Estimates for ideal, clean interfaces

- hexagonal Tc(10-11)/monoclinic HgCdO2(11-1) interface: ML-estimated r²SCAN+rVV10 (remark: this method failed a lab check: work of separation) work of separation (WoS) 2.88 J m-2